In the case of LaTa, the room-temperature ML-estimated Debye characteristic temperature is 160 K. In the case of Li₀.₁Mn₀.₉Cd₀.₁O₂, the room-temperature ML-estimated high-frequency dielectric constant is 6.4.